Values estimated by a neural network for real and hypothetical materials:

[ML-r2SCAN] Rb3Y2Co17H6Pd3 (Cmcm): E_f = -0.04 eV per atom
[ML-HSE06] CaMnSi2O6 (Pna21, #33): E_f = -2.88 eV per atom